Surrogate-model predictions

diamond-cubic Ge, oxygen–gold complex (O_Ge–Au_Ge) by ML-estimated HSE06 hybrid DFT -> binding energy E_b for Fermi energy at the conduction band edge (isolated defects minus complex) 1.35 eV
zinc-blende ZnSe, sulfur–fluorine complex (S_Se–F_Se) by ML-predicted HSE06 hybrid DFT -> binding energy E_b for F_Se (q = +1) + S_Se (q = 0) -> (F_Se–S_Se) (q = +1) (isolated defects minus complex) 0.13 eV
garnet Y3Al5O12, Fe_i migration, neutral by ML-predicted r2SCAN meta-GGA -> migration barrier 0.51 eV
wurtzite GaN, titanium–fluorine complex (Ti_Ga–F_N) by ML-estimated HSE06 hybrid DFT (remark: shallow levels aren't counted) -> (+2/+1) thermodynamic transition level above the valence band edge 2.27 eV